Rough figures, taken from calculations and perturbed at random

| Compound | Space group | Case | Theory | Remark | Result |
|---|---|---|---|---|---|
| wurtzite AlN | - | one H atom in an interstitial position directly beside Ga at a site normally held by Al | approximate HSE06 | - | binding energy (positive if they attract) (Fermi level at the valence band's top) 0.08 eV |
| 2H-MoS2 | P63/mmc | Se on S's site next to a vacancy of Mo | approximate HSE06 | Se_S–v_Mo(-3) may not be converged | ε(-2/-3) − E_V 1.39 eV |